Estimated by a model fitted to DFT

β-Ga2O3 [C2/m], nearest-neighbour pair of an interstitial O atom and an empty Ga lattice site; ML-predicted HSE06 (remark: shallow levels aren't counted); +1/0 charge-state transition energy above the VBM: 1.58 eV